Properties predicted by machine learning:

Compound & Method & Remark & Estimated Tauc band gap [eV] \\
\hline
amorphous La85Ti15 oxide & ML-r2SCAN with HSE06's shift & a learned potential made the glass; this method failed a lab check & 4.69 \\
glassy LaScOx (La:Sc = 52:48) & ML-r2SCAN with HSE06's shift & a learned potential made the glass; this method failed a lab check & 5.19 \\
amorphous Ti63Si23Mg14 oxide & ML-r2SCAN with HSE06's shift & a learned potential made the glass; this method failed a lab check & 4.23 \\
glassy S₀.₇Te₀.₁₉Se₀.₀₆As₀.₀₅ & ML-r2SCAN with HSE06's shift & a learned potential made the glass; this method failed a lab check & 1.36 \\
amorphous Te38Ta31Zr20Ge11 oxide & ML-r2SCAN with HSE06's shift & a learned potential made the glass; this method failed a lab check & 4.10 \\
glassy silicon zirconium oxynitride (Si₀.₅₅Zr₀.₄₅O₁.₀₆₃N₀.₆₂₄) & ML-r2SCAN with HSE06's shift & a learned potential made the glass; this method failed a lab check & 3.78 \\
glassy Si₀.₅₅Ca₀.₃₈Zr₀.₀₇Ox & ML-r2SCAN with HSE06's shift & a learned potential made the glass; this method failed a lab check & 5.95 \\
amorphous Mg53Hf47 oxide & ML-r2SCAN with HSE06's shift & a learned potential made the glass; this method failed a lab check & 5.52 \\
amorphous Si92Co8 oxynitride with 50% N & ML-r2SCAN with HSE06's shift & a learned potential made the glass; this method failed a lab check & 4.17 \\
glassy aluminum zirconium oxynitride (Al₀.₈₁Zr₀.₁₉O₀.₇₈₁N₀.₅₄₃) & ML-r2SCAN with HSE06's shift & a learned potential made the glass; this method failed a lab check & 3.94 \\
glassy S₀.₆₁Si₀.₂₅Se₀.₁₄ & ML-r2SCAN with HSE06's shift & a learned potential made the glass; this method failed a lab check & 2.71 \\
amorphous Na65Ir35 oxide & ML-r2SCAN with HSE06's shift & a learned potential made the glass; this method failed a lab check & 3.40 \\